Surrogate-model predictions

* Fm-3m Cu(111) on R-3c TeO3(0001): ML-estimated r2SCAN+rVV10 (remark: this method failed a lab check: work of separation) work of separation 2.9 J m-2
* Nb3Si2(111)/bismuth niobate (010): ML-estimated r2SCAN+rVV10 (remark: this method failed a lab check: work of separation) work of separation 1.9 J m-2
* R-3c Ni3C(10-14) on R-3m LiPb(10-11): ML-estimated r2SCAN+rVV10 work of separation 2.7 J m-2
* R-3m RbErO2(0001) on P-3m1 Nd2O3(01-11): ML-estimated r2SCAN+rVV10 work of separation 0.2 J m-2
* YPt3(111)/praseodymium oxybromide (001): ML-estimated r2SCAN+rVV10 (remark: this method failed a lab check: work of separation) work of separation 0.6 J m-2
* lead(111)/WSi-ended pentatungsten trisilicide (110) (W5Si3 structure) interface: ML-estimated r2SCAN+rVV10 (remark: this method has passed no lab check, and failed one on pairs that react) work of separation 2.1 J m-2
* AgMg(110) on LaScO3(001) (orthorhombic perovskite structure): ML-estimated r2SCAN+rVV10 (remark: this method failed a lab check: a work of adhesion's change between two substrates) work of separation 1.3 J m-2
* sodium(110)/LaGa2(0001): ML-estimated r2SCAN+rVV10 work of separation 1.4 J m-2
* boron phosphide (100)/argon(111): ML-estimated r2SCAN+rVV10 work of separation 0.1 J m-2
* tantalum disilicide (0001)/molybdenum disilicide (101): ML-estimated r2SCAN+rVV10 work of separation 3.3 J m-2
* potassium iodide (100)/RbLuO2(10-14): ML-estimated r2SCAN+rVV10 work of separation 0.3 J m-2
* tantalum carbide (100)/Hf3Si2(100): ML-estimated r2SCAN+rVV10 work of separation 2.9 J m-2
* LaPb3(110)/palladium ditelluride (0001): ML-estimated r2SCAN+rVV10 work of separation 1.3 J m-2
* lanthanum lutetium oxide (100)/ferroelectric orthorhombic zirconia(110): ML-estimated r2SCAN+rVV10 work of separation 1.9 J m-2
* niobium tetratelluride (100)/magnesium antimonate (001): ML-estimated r2SCAN+rVV10 (remark: this method failed a lab check: work of separation) work of separation 0.8 J m-2
* R-3m PdCoO2(01-15) on I-42d SiO2(001): ML-estimated r2SCAN+rVV10 (remark: this method failed a lab check: work of separation) work of separation 1.9 J m-2